# Learned estimates of DFT results for materials that may not exist (not simulated directly)

With ML-r²SCAN+rVV10, we obtain for EuAg2SiS4 (I222) a Young's modulus of 58 GPa.
Calculations on tetragonal B$_2$N$_2$Th (P4/mbm) with ML-r²SCAN yield a ratio of absorption cross-section to particle volume for a small sphere suspended in water at wavelengths of 400 to 700 nm of 23.6 μm²/μm³.
Calculations on hexagonal MoSe$_{16}$W$_7$ (P-6m2) with ML-r²SCAN shifted to the HSE06 gap yield a birefringence at 589 nm of 1.27.
Calculations on trigonal AtBrCeH (P-3m1) with ML-r²SCAN+rVV10 yield a magnetic polarization J of 0.052 T.
Calculations on Y10NbBi8Te4 (Cm) with ML-r²SCAN+rVV10 yield a CIE L* of 69.1.
With ML-r²SCAN, we obtain for rhombohedral Pt$_2$RuSb$_2$ (R-3m) a −ε$_1$/ε$_2$ at 633 nm of 0.15.
Calculations on the cubic ScN(100)/HfO$_2$(001) [Pbca] interface, lattice match 3 with ML-r²SCAN+rVV10 yield an interface dipole potential of -2.05 eV.
Calculations on trigonal MnNi$_2$O$_4$Sb (P-3m1) with ML-r²SCAN+U yield an interband contribution to ε$_2$ at 3 eV of 4.48.
Calculations on tetragonal La$_2$Pd$_9$Sc (P4/mmm) with ML-r²SCAN yield an average sound velocity of 2.51 km/s.
With ML-r²SCAN, we obtain for tetragonal CoLaPdSi$_2$ (I-4m2) a ρλ product along the least favorable axis of 23.3 ×10⁻¹⁶ Ω m².
Calculations on orthorhombic BaNd$_2$O$_4$ (Pnma) (temperature: 300 K) with ML-r²SCAN yield a frequency at 90% cumulative lattice thermal conductivity of 149 1/cm.
Calculations on orthorhombic HfO$_5$Sc$_2$ (Cmc2$_1$) with ML-r²SCAN yield a hydrostatic piezoelectric strain coefficient (magnitude) of 0.54 pC/N.
With ML-r²SCAN shifted to the HSE06 gap, we obtain for Li8TeCl6 (R-3) a refractive index at 589 nm of 1.82.
Calculations on orthorhombic In$_{16}$La$_2$Pt$_9$ (Immm) with ML-r²SCAN yield an interband contribution to ε$_2$ at 3 eV of 12.8.
Calculations on hexagonal Al$_{11}$GeTi$_4$ (P-6m2) with ML-r²SCAN yield a transverse speed of sound of 4.67 km/s.
With ML-r²SCAN, we obtain for NiSeO4 (P21/c) a Debye temperature from the first moment of the phonon density of states of 780 K.